A machine-learned model estimated all of the following values to approximate the stated functional; they are not calculations or measurements. Some random noise has been added.

With the ML-predicted r2SCAN functional, the bulk-to-interface transfer energy (dopant energy at the best interface site minus that in the semiconductor) for Mg substituting for Si at the interface between NiGe and Si(110) (remark: an idealized interface) works out to about -2.50 eV.
With the ML-predicted HSE06 functional, the interstitial trapping energy for the vacancy-dopant cluster PV in silicon after capturing an extra Al atom between lattice sites (remark: all defects neutral) works out to 6.1 eV.
What does ML-predicted r2SCAN give for the energy of segregation (dopant at the optimal interface site minus dopant in the semiconductor) of the S_i defect at the interface of Si(001) with an overlayer of Pb (fcc) (remark: an idealized interface)? about -2.8 eV.
For Ca(111) in contact with N-ended ε-Fe2N-type Ta2N(11-21) across an interface containing 1.25 ML of F (remark: this method has passed no lab check, and failed one on pairs that react), ML-predicted r2SCAN+rVV10 gives the relaxed work of separation (impurity left on the energetically preferred surface) as about 1.7 J/m2.
System: In2O3(110) (bixbyite structure) covered first with F at a dose of 1.2e15 cm^-2 and then with Pd(001) (remark: this method failed a lab check: a work of adhesion's change between two substrates); functional: ML-predicted r2SCAN+rVV10; relaxed adhesion energy (work per area to split the interface, minimized over which surface keeps the impurity): 1.04 J/m².
In the case of As substituting for Si sitting between the amorphous Y0.9Hf0.1O1.55 film and the SiGe3(001) surface (remark: an idealized interface; a learned potential made the glass), the segregation energy (best interface site versus semiconductor bulk, negative values favour pile-up) from ML-predicted r2SCAN is about -0.3 eV.
For HfO2 (P21/c) containing an interstitial Cu atom and the Au-on-Hf substitution as nearest neighbours, the ML-predicted HSE06 neutral-pair binding energy is about 5.16 eV.
As for the Rh(111)/orthorhombic perovskite-type LaScO3(001) junction incorporating 0.60 ML of S (remark: not checked against measurements), the work of adhesion (energy per area to part the interface into relaxed surfaces, leaving the impurity where the energy is lower) with ML-predicted r2SCAN comes out at 0.1 J/m2.
For a system consisting of substitutional N at an interface site in the ScRh/Si(001) stack (remark: an idealized interface), the ML-predicted r2SCAN segregation energy (negative when the best interface site is more stable than a site inside the semiconductor) is -2.9 eV.
According to ML-predicted r2SCAN, the interfacial segregation energy for In at a site normally held by Si in the interfacial region of TiNi2Ga (relaxed from COD 1522461)/Si(111) (remark: an idealized interface) equals -1.1 eV.
For the Cu-on-Ge substitution and the P-on-Ge substitution side by side in germanium, we find the ML-predicted HSE06 pair binding strength (energy by which the neutral pair lies below its separate neutral constituents) to be about 1.6 eV.
The table lists the ML-predicted r2SCAN relaxed adhesion energy (work per area to split the interface, minimized over which surface keeps the impurity) for an overlayer of Sb(0001) on CoSi2(110) (fluorite structure) with 12.5 S atoms per square nanometre at the buried interface (remark: not checked against measurements) as 0.1 J/m2.
The relaxed separation energy per unit area that ML-predicted r2SCAN assigns to Sn(100) in contact with CeO2(111) (fluorite structure) across an interface containing an amount of N equivalent to 1.08 ML (remark: not checked against measurements) is 0.12 J/m2.
